Estimates for ideal, clean interfaces

Formula & Theory & Remark & Result \\
\hline
Rh(001)–orthorhombic perovskite-type LaGaO$_3$(100) interface & estimated r2SCAN+rVV10 & this method failed a lab check: a work of adhesion's change between two substrates & interfacial cleavage energy 1.92 J/m^2 \\
Zr$_2$InN(10-10) (P6$_3$/mmc) with a Dy(10-10) (P6$_3$/mmc) overlayer & estimated r2SCAN+rVV10 & - & work of separation (WoS) 1.97 J/m^2 \\
Fd-3m YRh2(100) on P42/mnm IrO2(100) & estimated r2SCAN+rVV10 & - & work of separation (WoS) 4.56 J/m^2 \\
Ti$_2$AlN(0001) (P6$_3$/mmc) with a LaZn(110) (Pm-3m) overlayer & estimated r2SCAN+rVV10 & - & work of separation (WoS) 2.94 J/m^2 \\
Fm-3m HfB12(100) on Pnna GeAsSe(001) & estimated r2SCAN+rVV10 & this method failed a lab check: work of separation & work of separation (WoS) 1.12 J/m^2 \\
Rb$_2$S$_5$(001) (P2$_1$2$_1$2$_1$) with a Hf$_2$Si(001) (I4/mcm) overlayer & estimated r2SCAN+rVV10 & this method failed a lab check: work of separation & work of separation (WoS) 4.11 J/m^2 \\
BaMgF$_4$(010) (Cmc2$_1$) with a CoAl$_2$O$_4$(100) (Fd-3m) overlayer & estimated r2SCAN+rVV10 & - & work of separation (WoS) 1 J/m^2 \\
ThCl$_4$(001) (I4$_1$/amd) with a MnGa(001) (P4/mmm) overlayer & estimated r2SCAN+rVV10 & this method failed a lab check: work of separation & work of separation (WoS) 0.75 J/m^2 \\